# Approximate values from a learned model (not simulated directly)

ML-DFT (r2SCAN) predicts that intermetallic Ba3ScGa3 (space group C2/m) has a resistivity times mean free path along best axis of 32.0 ×10⁻¹⁶ Ω m².
ML-DFT (r2SCAN) gives intermetallic Ni5MgZn6 (space group Cmmm) a resistivity times mean free path along best axis of 7.6 ×10⁻¹⁶ Ω m².
ML-DFT (r2SCAN) gives Au6Ge6LaSr2Th3 (space group Imm2) a resistivity times mean free path along best axis of 36.7 ×10⁻¹⁶ Ω m².
ML-DFT (r2SCAN) predicts that intermetallic GaSn2Bi (space group I-42d) has a resistivity times mean free path along best axis of 144 ×10⁻¹⁶ Ω m².